CaLa4Si3O13 in P63; ML-r2SCAN meta-GGA; 33 component of the elastic stiffness tensor in Voigt notation: 209 GPa
trigonal CdCa$_2$Cs$_3$Cl$_9$ in P-3m1; ML-r²SCAN+rVV10; 33 component of the elastic stiffness tensor in Voigt notation: 51 GPa
monoclinic WNbSeS$_3$ in Pm; ML-r²SCAN+rVV10; 33 component of the elastic stiffness tensor in Voigt notation: 53 GPa
CaIr6Cu5 in I4/mmm; ML-r2SCAN meta-GGA; 33 component of the elastic stiffness tensor in Voigt notation: 236 GPa
rhombohedral UB$_2$N in R-3m; ML-r2SCAN meta-GGA; 33 component of the elastic stiffness tensor in Voigt notation: 359 GPa
tetragonal LaCu$_6$Ni in P4/mmm; ML-r2SCAN meta-GGA; 33 component of the elastic stiffness tensor in Voigt notation: 160 GPa
CsNaBSbS4 in P-1; ML-r2SCAN meta-GGA; 33 component of the elastic stiffness tensor in Voigt notation: 34 GPa
Sr2Sn3O8 in P21212; ML-r2SCAN meta-GGA; 33 component of the elastic stiffness tensor in Voigt notation: 173 GPa
Ta5Nb4Zn2W4 in P3m1; ML-r2SCAN meta-GGA; 33 component of the elastic stiffness tensor in Voigt notation: 292 GPa
Mg4V2Pt3Rh3 in Cmmm; ML-r2SCAN meta-GGA; 33 component of the elastic stiffness tensor in Voigt notation: 216 GPa
LuTaO4 in C2/c; ML-r2SCAN meta-GGA; 33 component of the elastic stiffness tensor in Voigt notation: 322 GPa
rhombohedral Fe$_4$Li$_9$Na$_3$F$_{24}$ in R32; ML-r²SCAN+U; 33 component of the elastic stiffness tensor in Voigt notation: 94 GPa
triclinic Fe$_4$Mg$_{12}$CaNa$_2$O$_{20}$ in P-1; ML-r²SCAN+U; 33 component of the elastic stiffness tensor in Voigt notation: 292 GPa
monoclinic Ni$_4$CuO$_5$ in C2/m; ML-r²SCAN+U; 33 component of the elastic stiffness tensor in Voigt notation: 333 GPa
tetragonal Au$_3$Fe$_{14}$ZnAl$_3$ in I4/mmm; ML-r2SCAN meta-GGA; 33 component of the elastic stiffness tensor in Voigt notation: 193 GPa
tetragonal Zn$_3$CuNi$_2$V$_3$ in P4/mmm; ML-r2SCAN meta-GGA; 33 component of the elastic stiffness tensor in Voigt notation: 193 GPa
trigonal IrSnBiO$_6$ in P-31c; ML-r2SCAN meta-GGA; 33 component of the elastic stiffness tensor in Voigt notation: 137 GPa
Ni14HgGe7Au in C2/m; ML-r2SCAN meta-GGA; 33 component of the elastic stiffness tensor in Voigt notation: 230 GPa
triclinic C$_{28}$H$_{18}$Mg$_6$O$_{10}$Zn$_2$ in P-1; ML-r²SCAN+rVV10; 33 component of the elastic stiffness tensor in Voigt notation: 63 GPa
monoclinic AuNbTa in P2$_1$/m; ML-r2SCAN meta-GGA; 33 component of the elastic stiffness tensor in Voigt notation: 291 GPa
monoclinic PdTeS$_4$ in C2/m; ML-r²SCAN+rVV10; 33 component of the elastic stiffness tensor in Voigt notation: 98 GPa
Th2RuAl3 in P63/mmc; ML-r2SCAN meta-GGA; 33 component of the elastic stiffness tensor in Voigt notation: 197 GPa
monoclinic Mo$_2$Ca$_3$Si$_3$O$_{12}$ in C2/m; ML-r²SCAN+U; 33 component of the elastic stiffness tensor in Voigt notation: 232 GPa
monoclinic Si$_{16}$H$_{14}$Cl$_2$CuN$_4$O$_2$ in P2$_1$/c; ML-r²SCAN+rVV10; 33 component of the elastic stiffness tensor in Voigt notation: 34 GPa